Crystal & Method & Remark & Ec − EF at the interface [eV] \\
\hline
rhombohedral RbTbSe2(10-14) contacted by α-V3S(110), fit 2 & ML-r2SCAN+rVV10 with HSE06 band edges & this method failed a lab check; 4f levels left out & 0.58 \\
tetragonal FeF2(110) contacted by cubic ScSb(100) & ML-r2SCAN+rVV10 with HSE06 band edges & this method failed a lab check & 1.82 \\
orthorhombic CsCuO(110) contacted by hexagonal Hf(0001) & ML-r2SCAN+rVV10 with HSE06 band edges & this method failed a lab check & 1.63 \\
P63/mmc NiAs(10-10) on I4/mcm TlInSe2(110) & ML-r2SCAN+rVV10 with HSE06 band edges & this method failed a lab check & 0.61 \\
rhombohedral GeTe(11-20) contacted by cubic HfN(100) & ML-r2SCAN+rVV10 with HSE06 band edges & this method failed a lab check & 0.48 \\
P-6m2 WN(10-10) on F-43m GaAs(110) & ML-r2SCAN+rVV10 with HSE06 band edges & this method failed a lab check & 0.70 \\
rhombohedral YOF(0001) contacted by face-centered cubic Au(111) & ML-r2SCAN+rVV10 with HSE06 band edges & this method failed a lab check & 3.98 \\
tetragonal ZnGa2Se4(100) contacted by orthorhombic Hf3AlN(001) & ML-r2SCAN+rVV10 with HSE06 band edges & this method failed a lab check & 1.01 \\
rhombohedral LiRhO2(0001) contacted by cubic Nb3Pt(100) & ML-r2SCAN+rVV10 with HSE06 band edges & this method failed a lab check & 0.78 \\
tetragonal CsAuCl3(112) contacted by body-centered cubic Nb(100) & ML-r2SCAN+rVV10 with HSE06 band edges & this method failed a lab check & -0.01 \\
trigonal Ag2BaS2(0001) contacted by tetragonal TaP(103) & ML-r2SCAN+rVV10 with HSE06 band edges & this method failed a lab check & 0.80 \\
hexagonal LaSeF(10-12) contacted by hexagonal NbN(10-12) & ML-r2SCAN+rVV10 with HSE06 band edges & this method failed a lab check & 0.07 \\
cubic SrS(100) contacted by orthorhombic HfTe5(010) & ML-r2SCAN+rVV10 with HSE06 band edges & this method failed a lab check & 2.57 \\
chalcopyrite CuBS2(101) contacted by TiAl3-type NbGa3(101) & ML-r2SCAN+rVV10 with HSE06 band edges & this method failed a lab check & 1.50 \\
cubic MgS(100) contacted by tetragonal Fe2B(001) & ML-r2SCAN+rVV10 with HSE06 band edges & this method failed a lab check & 0.95 \\
monoclinic InNbO4(110) contacted by body-centered cubic Nb(110) & ML-r2SCAN+rVV10 with HSE06 band edges & this method failed a lab check & 0.69 \\
orthorhombic AlGaN2(010) [wurtzite (10-10)] contacted by cubic ZrC(100), fit 2 & ML-r2SCAN+rVV10 with HSE06 band edges & this method failed a lab check & 2.17 \\
orthorhombic SrGa2Te4(010) contacted by cubic LuMg(110) & ML-r2SCAN+rVV10 with HSE06 band edges & this method failed a lab check & -0.25 \\
Im-3m Fe(110) on P-31m BaSb2O6(11-20), fit 3 & ML-r2SCAN+rVV10 with HSE06 band edges & this method failed a lab check & 0.79 \\
rhombohedral Ga2O3(0001) contacted by rhombohedral PdCoO2(01-12) & ML-r2SCAN+rVV10 with HSE06 band edges & this method failed a lab check & 2.06 \\
I4/mmm TiAl3(101) on Fm-3m BaF2(111) & ML-r2SCAN+rVV10 with HSE06 band edges & this method failed a lab check & 2.02 \\
Pnma ZrPtGe(001) on P63/mmc SrAgP(10-12) & ML-r2SCAN+rVV10 with HSE06 band edges & this method failed a lab check & 0.70 \\
trigonal GaAsO4(01-12) contacted by CuAu-type NbIr(100) & ML-r2SCAN+rVV10 with HSE06 band edges & this method failed a lab check & 0.65 \\
hexagonal BaAgSb(0001) contacted by cubic ZrC(100) & ML-r2SCAN+rVV10 with HSE06 band edges & this method failed a lab check & 0.95 \\
orthorhombic K2Se3(110) contacted by tetragonal WSi2(001), fit 2 & ML-r2SCAN+rVV10 with HSE06 band edges & this method failed a lab check & 0.84 \\
cubic CaO(100) contacted by tetragonal NbAs(101) & ML-r2SCAN+rVV10 with HSE06 band edges & this method failed a lab check & 2.10 \\
P63/mcm Ta5N6(0001) on P63mc GaN(10-10) & ML-r2SCAN+rVV10 with HSE06 band edges & this method failed a lab check & 0.77 \\
orthorhombic Rb2ZnCl4(011) contacted by tetragonal V8N(100) & ML-r2SCAN+rVV10 with HSE06 band edges & this method failed a lab check & 1.09 \\
high-temperature hexagonal BaAl2O4(0001) contacted by orthorhombic YGe3(010) & ML-r2SCAN+rVV10 with HSE06 band edges & this method failed a lab check & 0.66 \\
C2/m NbAs2(001) on C2/c MgGeO3(010) & ML-r2SCAN+rVV10 with HSE06 band edges & this method failed a lab check & 0.34 \\
rutile-type CoF2(100) contacted by monoclinic NbAs2(001), fit 4 & ML-r2SCAN+rVV10 with HSE06 band edges & this method failed a lab check & 2.41 \\
half-Heusler ZrCoBi(110) contacted by hexagonal MnBi(10-10) & ML-r2SCAN+rVV10 with HSE06 band edges & this method failed a lab check & 0.52 \\